Estimated by a model fitted to DFT

Compound & Space group & System & Method & Migration barrier [eV] \\
\hline
3C-silicon carbide & F-43m, cubic & vacancy-assisted diffusion of substitutional nitrogen on silicon sites, neutral & ML-predicted HSE06 & 6.72 \\